Surrogate-model predictions

monoclinic Ga2O3, nearest-neighbor pair of a H atom at an interstitial site and Ti on the Ga site by ML-predicted HSE06 => binding energy in the neutral charge state 0.02 eV
α-Al2O3, nearest-neighbor pair of interstitial Fe and Ti on the Al site by surrogate HSE06 (remark: shallow levels aren't counted) => distance of the 0/-1 level below the conduction band 1.93 eV
diamond-cubic Ge, complex of a Zn atom occupying a Ge site and interstitial O by ML-estimated HSE06 (remark: shallow levels aren't counted) => -1/-2 level below the conduction band minimum 0.65 eV
4H-SiC (P63mc), F on Si's site next to N on C's site by ML-estimated HSE06 (remark: shallow levels aren't counted) => ε(+1/0) referenced to the valence band edge 1.43 eV
cubic CaF2, nearest-neighbor pair of a nickel atom at an interstitial site and a C_F substitution by ML-estimated HSE06 (remark: shallow levels aren't counted) => transition level below conduction band (0/-1) 3.46 eV
HfO2 (P21/c), interstitially diffusing Fe in the +3 charge state, monoclinic by ML-HSE06 => migration energy 3.37 eV
α-quartz SiO2, Sn_Si-V_Si complex by surrogate HSE06 => energy lowering upon pairing, Sn_Si(0) + v_Si(-1) → Sn_Si–v_Si(-1) 2.68 eV
wurtzite AlN, Be substituting for Al paired with the Mo_Al substitutional defect at nearest-neighbour distance by ML-HSE06 (remark: shallow levels aren't counted) => transition level above valence band (+1/0) 2.44 eV
monoclinic ZrO2, Cr interstitial beside substitutional Sc on the Zr sublattice by ML-estimated HSE06 => fixed-charge binding energy (q = +3) 0.66 eV
orthorhombic YF3, As(i)^-1 by surrogate r2SCAN => migration barrier 0.63 eV
rhombohedral LaAlO3, first-neighbour pair formed by substitutional Ta on the La site and the La-on-Al substitution by ML-predicted HSE06 => defect-pair binding energy for La_Al(+1) + Ta_La(+2) → La_Al–Ta_La(+3) 0.3 eV
hexagonal La2O3 (P-3m1), complex of a C atom occupying a La site and substitutional Mo on the La sublattice by ML-predicted HSE06 (remark: shallow levels aren't counted) => (+3/+2) level measured from the valence band maximum 2.4 eV
quartz-type GeO2, nearest-neighbour pair of Ca occupying one Ge site and a single W atom replacing Ge by surrogate HSE06 (remark: shallow levels aren't counted) => ε(-1/-2) − E_V 4.86 eV
zinc-blende GaAs (F-43m), complex of carbon replacing a gallium atom and a Cu_i interstitial by estimated HSE06 => binding energy (positive if they attract) (Fermi level at the conduction band's bottom) 1.35 eV
Hf0.5Zr0.5O2 in hafnia's polar orthorhombic form, with Hf and Zr in alternate (001) planes, +2 state of Au on interstitial sites by ML-r2SCAN => migration barrier 1.66 eV
bulk hexagonal BN, Sc on B's site next to interstitial K by ML-HSE06 => binding energy associated with Sc_B(0) + K_i(+1) → Sc_B–K_i(+1) 0.84 eV